{"formula": "Zn9Te4", "sg": "P21/c", "case": "(110) surface", "xc": "ML-RPBE", "adsorption energy of OH by RPBE [eV]": -0.14}
{"formula": "Au(001)/LaGaO3(100) (orthorhombic perovskite structure) interface", "xc": "ML-r²SCAN+rVV10 with HSE06 band edges", "electron barrier [eV]": 2.49}
{"formula": "amorphous SiO2/HfO2 gate stack with 75% Ac–25% Tb oxide dipole layer", "xc": "ML-r²SCAN", "remark": "a learned potential made the glass; this method failed a lab check; the HfO2 is largely crystalline", "threshold shift [V]": -0.556}
{"formula": "LaRh2 on ZnO(000-1)", "xc": "ML-r²SCAN", "interface energy [J/m²]": -2.48}
{"formula": "TlGeSe3", "sg": "P-1, No. 2", "xc": "ML-r²SCAN+D4", "predicted band gap [eV]": 1.35}
{"formula": "SiHfAlZrON glass (11.4 at.% Si, 11 at.% Hf, 8.8 at.% Al, 5.5 at.% Zr, 51.2 at.% O and 12 at.% N)", "xc": "ML-r²SCAN+rVV10", "remark": "a learned potential made the glass", "density [g/cm³]": 5.45}
{"formula": "amorphous Lu0.7Al0.3O1.5 on 4H-SiC", "xc": "ML-r²SCAN with hybrid band edges", "remark": "a learned potential made the glass; this method failed a lab check", "electron barrier [eV]": 0.45}
{"formula": "TlInO3", "sg": "P6_3cm, No. 185", "case": "vacant In site (Vac_In)", "xc": "ML-HSE06", "remark": "further charges may be stable", "transition level above valence band (+1/0) [eV]": 1.21}